{"compound": "tantalum oxyphosphate(110) slab", "space_group": "#85", "method": "ML-DFT (r2SCAN)", "ionization potential (IP) [eV]": 9.0}
{"compound": "K3LiPu2S6(20-3) slab", "space_group": "#12", "method": "ML-r2SCAN+rVV10", "ionization potential (IP) [eV]": 4.4}
{"compound": "In2GaN3(010) slab", "space_group": "#44", "method": "ML-r2SCAN+rVV10", "ionization potential (IP) [eV]": 5.4}
{"compound": "K2Pd3S4(113) slab", "space_group": "#69", "method": "ML-r2SCAN+rVV10", "ionization potential (IP) [eV]": 4.6}
{"compound": "Ca5MgO6(131) slab", "space_group": "#12", "method": "ML-DFT (r2SCAN)", "ionization potential (IP) [eV]": 4.3}
{"compound": "Lu2TiSnS6(010) slab", "space_group": "#26", "method": "ML-r2SCAN+rVV10", "ionization potential (IP) [eV]": 5.7}
{"compound": "sodium trisulfide(310) slab", "space_group": "#15", "method": "ML-DFT (r2SCAN)", "ionization potential (IP) [eV]": 4.7}
{"compound": "Sr3AlP3(100) slab", "space_group": "#64", "method": "ML-r2SCAN+rVV10", "ionization potential (IP) [eV]": 3.4}